Estimates from a network trained on simulations

compound & symmetry & theory & predicted VBM–CBM gap [eV] \\
\hline
orthorhombic SbInSn$_2$Te$_5$ & Cmc2$_1$, orthorhombic & ML-hybrid DFT (HSE06) & 0.80 \\
NaSiLuO4 & P1 & ML-DD-r2SCANH & 7.96 \\